Machine-learning estimates, not calculations

{"formula": "beta-silicon nitride", "case": "(B_{Si} + Zr_{Si}) complex", "xc": "estimated HSE06", "remark": "shallow levels aren't counted", "ε(2−/−) − Ev [eV]": 4.94}
{"formula": "zircon (ZrSiO4)", "case": "(Cl_{O} + In_{Si}) complex", "xc": "ML-predicted HSE06", "remark": "shallow levels aren't counted", "ε(2+/3+) − Ev [eV]": 0.25}
{"formula": "α-Al2O3", "sg": "R-3c", "case": "Be on Al's site next to Nb on Al's site", "xc": "ML-estimated HSE06", "remark": "shallow levels aren't counted", "ε(0/+) − Ev [eV]": 4.29}
{"formula": "cubic diamond (carbon)", "case": "(Al_{C} + Cu_{i}) complex", "xc": "ML-HSE06", "remark": "shallow levels aren't counted", "ε(−/0) − Ev [eV]": 4.77}
{"formula": "4H-silicon carbide", "case": "(Br_{Si} + K_{i}) complex", "xc": "ML-HSE06", "remark": "shallow levels aren't counted", "ε(−/0) − Ev [eV]": 3.09}
{"formula": "2H-tungsten disulfide", "sg": "P63/mmc, no. 194", "case": "complex formed by a Ti dopant on a W site and an interstitial vanadium atom", "xc": "ML-predicted HSE06", "remark": "shallow levels aren't counted", "ε(−/0) − Ev [eV]": 1.48}
{"formula": "β-gallium oxide", "case": "(Zr_{Ga} + F_{i}) complex", "xc": "ML-estimated HSE06", "remark": "shallow levels aren't counted", "ε(0/+) − Ev [eV]": 0.83}
{"formula": "wurtzite aluminum nitride", "case": "(Ag_{Al} + Mg_{Al}) complex", "xc": "ML-predicted HSE06", "remark": "shallow levels aren't counted", "ε(3−/2−) − Ev [eV]": 2.98}